Estimated by a model fitted to DFT

{"formula": "film of cubic ZnSe(111)A on cubic Ge(111)", "xc": "ML-estimated r2SCAN+rVV10", "interface separation energy [J m⁻²]": 1.04}
{"formula": "film of hexagonal WC(10-10) on orthorhombic Mo2C(101)", "xc": "ML-estimated r2SCAN+rVV10", "interface separation energy [J m⁻²]": 4.91}
{"formula": "film of body-centered cubic W(111) on tetragonal CaO2(001)", "xc": "ML-estimated r2SCAN+rVV10", "remark": "this method failed a lab check: work of separation", "interface separation energy [J m⁻²]": 6.71}
{"formula": "P-3m1 CaCd2P2(10-11) on I4/m Ba2CaWO6(110)", "xc": "ML-estimated r2SCAN+rVV10", "interface separation energy [J m⁻²]": 0.94}
{"formula": "Pnma ZrGe(010) on Fm-3m LiF(100)", "xc": "ML-estimated r2SCAN+rVV10", "remark": "this method failed a lab check: work of separation", "interface separation energy [J m⁻²]": 0.53}
{"formula": "P63/mcm Hf5Al3N(0001) on P-3m1 HfTe2(0001)", "xc": "ML-estimated r2SCAN+rVV10", "interface separation energy [J m⁻²]": 1.33}
{"formula": "Fe(110) on Al-ended AlB2(0001) (aluminium diboride structure)", "xc": "ML-estimated r2SCAN+rVV10", "remark": "this method has passed no lab check, and failed one on pairs that react", "work of interfacial separation per unit area [J m⁻²]": 4.39}
{"formula": "film of monoclinic CoGe(001) on anti-ThCr2Si2-type Gd2BiO2(001)", "xc": "ML-estimated r2SCAN+rVV10", "interface separation energy [J m⁻²]": 2.66}
{"formula": "Pm-3n Mo3Ga(110) on P-3m1 ZrTe2(0001)", "xc": "ML-estimated r2SCAN+rVV10", "interface separation energy [J m⁻²]": 2.04}
{"formula": "Cmcm Hf3AlN(001) on I41/amd Sn(100)", "xc": "ML-estimated r2SCAN+rVV10", "interface separation energy [J m⁻²]": 2.47}
{"formula": "film of cubic RhSi(100) on trigonal La2O3(0001)", "xc": "ML-estimated r2SCAN+rVV10", "remark": "this method failed a lab check: work of separation", "interface separation energy [J m⁻²]": 1.32}
{"formula": "Cmcm FeAl6(001) on Ibam Ti6Ge5(011)", "xc": "ML-estimated r2SCAN+rVV10", "interface separation energy [J m⁻²]": 3.1}